Neither calculated nor measured, every value below is a machine-learned model's estimate of what the named method would find. Some random noise has been added.

For delafossite-type PdCoO2(01-12) covered first with 5.8 atoms of F per square nanometre and then with CuPd(110) (remark: not checked against measurements), the relaxed adhesion energy (work per area to split the interface, minimized over which surface keeps the impurity) expected from surrogate r2SCAN is 1.00 J/m².
Result for the interface between RuAl(110) and W-ended tungsten carbide-type WC(0001) containing an amount of C equivalent to 0.29 ML (remark: this method has passed no lab check, and failed one on pairs that react), surrogate r2SCAN+rVV10 level, relaxed separation energy per unit area: 4.7 J/m².
What does surrogate r2SCAN+rVV10 give for the work of separation of a layer of Mo(110) on a substrate of ZrN(110) (rock salt structure) with B at a coverage of 0.92 ML sandwiched between them (remark: this method has passed no lab check, and failed one on pairs that react)? 4.4 J/m2.
Note that the surrogate r2SCAN impurity-modified work of separation for an overlayer of Pb(001) on NiSi(111) (MnP structure) with 4.4e14 atoms/cm² of F at the buried interface (remark: not checked against measurements) is about 0.7 J/m².
For a layer of Sn(100) on a substrate of VC(001) (rock salt structure) with Cl at an areal density of 5.2 nm^-2 sandwiched between them (remark: not checked against measurements), we find the surrogate r2SCAN work of separation to be 0.2 J/m2.
Result for an overlayer of Pt(111) on rhombohedral trifluoride-type AlF3(01-12) with 0.95 ML of F at the buried interface (remark: not checked against measurements), surrogate r2SCAN level, relaxed work of separation (impurity left on the energetically preferred surface): 0.2 J/m2.
The relaxed work of separation (cost per unit area of detaching the film, with the impurity on the more favourable face) for a layer of Cr(110) on a substrate of N-ended ε-TaN-type TaN(11-21) with C at 12.9 atoms per nm² sandwiched between them (remark: this method has passed no lab check, and failed one on pairs that react), according to surrogate r2SCAN+rVV10, is 2.3 J/m2.
Surrogate r2SCAN puts the work of separation (relaxed, with the impurity staying on whichever surface gives the lower energy) for Au(111) on delafossite-type PdCoO2(01-12) with 10.4 Mg atoms per square nanometre between them (remark: not checked against measurements) at 2.57 J/m².
What does surrogate r2SCAN give for the relaxed separation work (lower of the values for leaving the impurity on the film or on the substrate) of Tl(0001)/Ti-ended 211 MAX-type Ti2AlN(0001) with Mg at 1.33 monolayer coverage between film and substrate (remark: not checked against measurements)? about 1.07 J/m2.
Q: What is the surrogate r2SCAN+rVV10 relaxed adhesion energy (work per area to split the interface, minimized over which surface keeps the impurity) for Cd(0001) on B-ended aluminium diboride-type HfB2(0001) with an amount of O equivalent to 1.08 ML between them (remark: this method has passed no lab check, and failed one on pairs that react)? A: 0.41 J/m².
We report the surrogate r2SCAN+rVV10 relaxed work of separation (impurity left on the energetically preferred surface) for the CuZn(110)/Ni2Si(210) (Co2Si structure) interface with 9.7e14 O atoms per square centimetre (remark: this method has passed no lab check, and failed one on pairs that react) as about 1.82 J/m2.
The value we adopt for the surrogate r2SCAN relaxed adhesion energy (work per area to split the interface, minimized over which surface keeps the impurity) of Hf-ended HfB2(0001) (aluminium diboride structure) coated with CoAl(110), with 9.4 B atoms per square nanometre at the boundary (remark: not checked against measurements) is 4.3 J/m².
For the interface between Ni(001) and bixbyite-type In2O3(110) containing S at 11.0 atoms per nm² (remark: this method failed a lab check: a work of adhesion's change between two substrates), the surrogate r2SCAN+rVV10 film-substrate work of separation (including relaxation, with the impurity remaining on the surface where it is more stable) is 0.7 J/m2.
